Values estimated by a neural network for real and hypothetical materials

| Crystal | Space group | Theory | Solar absorptance at zero transmittance [%] |
|---|---|---|---|
| Ba<sub>3</sub>NbIn<sub>6</sub>Ga<sub>6</sub>SnRh<sub>3</sub> | No. 51 | ML-DFT-r2SCAN | 42.7 |